Machine-learning estimates, not calculations

1. 4H-SiC, Sn on the C sublattice as a nearest neighbour of an empty C lattice site: ML-predicted HSE06 reaction energy gain for Sn_C(0) + v_C(-2) → Sn_C–v_C(-2) 2.4 eV
2. monoclinic HfO2, one Sn atom in place of a host Hf atom immediately neighbouring As on the Hf sublattice: estimated HSE06 binding energy (positive if they attract) (Fermi level at mid-gap) 0.19 eV
3. α-quartz SiO2, C replacing a Si atom next to an extra, interstitial Si atom: ML-predicted HSE06 neutral-state association energy 2.94 eV
4. sapphire (Al2O3), substitutional Cl on the O sublattice next to Li replacing an Al atom: ML-estimated HSE06 binding energy for Cl_O(+1) + Li_Al(+1) → Cl_O–Li_Al(+2) 1.43 eV
5. wurtzite GaN [P63mc], complex of P replacing a N atom and a Sn_Ga substitution: estimated HSE06 complex binding energy for total charge +1 -0.06 eV
6. diamond cubic Si, interstitial K next to interstitial Si: ML-HSE06 binding energy with the Fermi level at mid-gap 0.43 eV